Machine-learning estimates, not calculations

ordered Hf₀.₅Zr₀.₅O₂ (space group Pc, #7), sodium–titanium defect pair (Na(Hf)–Ti(Zr)), ordered alloy structure | estimated hybrid DFT (HSE06) (remark: shallow levels aren't counted) | (-3/-4) transition level above the valence band: 4.44 eV